Estimated by a model fitted to DFT

Pca21 HfO2(100) on R-3m MgCN2(01-12) | surrogate r²SCAN+rVV10 | work of separation 1.1 J/m²
film of tetragonal Nb₃B₂(100) on zircon-type HfSiO₄(100) | surrogate r²SCAN+rVV10 (remark: this method failed a lab check: work of separation) | work of separation 2 J/m²
film of perovskite CaSnO₃(010) on tetragonal AgLaOS(001) | surrogate r²SCAN+rVV10 | work of separation 1.6 J/m²
film of SiO₂(100) (I4̄2d) on rhombohedral BaSnF₆(011̄2) | surrogate r²SCAN+rVV10 | work of separation 2.1 J/m²
film of tetragonal YB₄(110) on trigonal Sc₂C(011̄1) | surrogate r²SCAN+rVV10 | work of separation 3.5 J/m²
film of bcc V(110) on rock-salt KF(100) | surrogate r²SCAN+rVV10 (remark: this method failed a lab check: work of separation) | work of separation 0.4 J/m²
film of anti-ThCr2Si2-type Gd₂BiO₂(001) on delafossite PtCoO₂(011̄2) | surrogate r²SCAN+rVV10 | work of separation 3.4 J/m²
film of hexagonal Nb₅N₆(0001) on C15 YRh₂(111) | surrogate r²SCAN+rVV10 | work of separation 4.4 J/m²